Estimated by a model fitted to DFT

* monoclinic ZrO2 (P21/c), Cl on O's site next to Hf on Zr's site: estimated HSE06 (remark: shallow levels aren't counted) +3/+1 thermodynamic level (from VBM) 0.53 eV
* MgO (Fm-3m), F on O's site next to Nb on Mg's site: ML-predicted HSE06 charge-conserving binding energy for F_O(+1) + Nb_Mg(0) + e⁻ → F_O–Nb_Mg(0) 0.64 eV
* bixbyite In2O3 (Ia-3), N_O substitutional defect immediately neighbouring the Re-on-In substitution: estimated HSE06 defect-pair binding energy for N_O(+2) + Re_In(+3) → N_O–Re_In(+5) -0.39 eV
* elemental silicon, complex of a vanadium interstitial defect and a vanadium interstitial defect: ML-predicted HSE06 Eb ((vanadium(i)-vanadium(i)) (q = +2) formed from vanadium(i) (q = +1) + vanadium(i) (q = +1), > 0 is attractive) 0.7 eV